Learned estimates of DFT results for known or invented materials:

| Crystal | Method | Remark | Tensile modulus [GPa] |
|---|---|---|---|
| glassy (Nb2O5)0.515(TiO2)0.258(ZrO2)0.227 | ML-r²SCAN+rVV10 | a learned potential made the glass | 83 |
| glassy Ge31Te27S42 | ML-r²SCAN+rVV10 | a learned potential made the glass | 19.4 |